Surrogate-model predictions for possibly hypothetical materials.

monoclinic V7CrAgAu7O32 (space group Cc) by ML-HSE06 => predicted electronic band gap 1.7 eV
Ga5As3Se3 (space group I41/a) by ML-HSE06 => predicted electronic band gap 1.5 eV
rhombohedral Ba2SrWO6 (space group R-3) by ML-GW (G0W0 from r2SCAN) => predicted electronic band gap 4.9 eV
C15H18O3S (space group P21) by ML-HSE06 => predicted electronic band gap 4.7 eV